Learned estimates of DFT results for known or invented materials.

Formula; Space group; System; Theory; Result
Rh7Zr3Si4; C2/m, #12; -; ML-r2SCAN meta-GGA; width of hyperbolic range 0.00 eV
CaMg7Zn5Ga7Sn14; Pmma; -; ML-r2SCAN meta-GGA; interband ε2 (1.25 eV) 49
Ba2GeO4; P21/c; (010) surface; ML-r2SCAN meta-GGA; tensile surface stress averaged over directions 0.4 N/m
RuCaSe3; P6322, #182; -; ML-PBEsol+U; largest longitudinal d 1 pC/N
Fe3Te4W2O24; P-1; -; ML-r2SCAN+U+rVV10; log moment slope with log volume 0.0
Cu6AuPd; P4/mmm, #123; -; ML-r2SCAN meta-GGA; cohesive energy with spin-orbit coupling 4.0 eV/atom
Cd6Mn2Ge3; P-62m, #189; -; ML-r2SCAN meta-GGA; mean interband ε2 from 800 to 2500 nm 38
Pd2PtTi; P4/mmm, #123; -; ML-r2SCAN meta-GGA; interband ε2 (1.25 eV) 39
La24Al3AgIr8; P21; -; ML-r2SCAN meta-GGA; rms Fermi velocity 1.5 ×10⁵ m/s
Zr4InN2P; P-6m2; -; ML-r2SCAN meta-GGA; resistivity times mean free path 24 ×10⁻¹⁶ Ω m²
LaCo2Sn2; C2/m; -; ML-r2SCAN meta-GGA; daylight through a 10 nm film 29 %
O3Fe2Ge3; Cmcm, #63; -; ML-r2SCAN meta-GGA; reflectance (dip in reflectance) 38 %
AuMo(UO4)2; C2/m; -; ML-r2SCAN+U; distance to the next valence band of its spin 0.15 eV
Hg2MnCuSr; P4/mmm, #123; -; ML-r2SCAN meta-GGA; absorption of a small sphere in water (700 to 1350 nm) 5.6 μm²/μm³
PtMo2Ni2AlNb5; I4/mcm, #140; -; ML-r2SCAN meta-GGA; permittivity at 633 nm (ε1) -1
TiInK2Cl6; P-1, #2; -; ML-HSE06 hybrid DFT; predicted least direct gap 2.5 eV
CaNaK2H6N7; Cm, #8; -; ML-r2SCAN meta-GGA; mean phonon frequency 795 cm-1
MgPdYLa; P-31m, #162; -; ML-r2SCAN meta-GGA; interband ε2 (5 eV) 6.0
AmRbF6; R-3, #148; -; ML-r2SCAN shifted to the HSE06 gap; refractive index at long wavelengths 1.58
GaZn2NaO4; I-42m, #121; -; ML-r2SCAN meta-GGA; hole mass (in the ab plane) 2.0 m_e
SnZn2W; P4mm, #99; -; ML-r2SCAN meta-GGA; cohesive energy with spin-orbit coupling 3.1 eV/atom
CaSiAs2S6; P21/c, #14; -; ML-r2SCAN meta-GGA; hole density of states mass 3.3 m_e
MoScYO6; P-31c, #163; -; ML-r2SCAN with spin–orbit coupling; r2SCAN gap with the coupling 2.8 eV
Ag4Zr3Au; P4/mmm, #123; -; ML-r2SCAN meta-GGA; unscreened plasma energy of free electrons 4.1 eV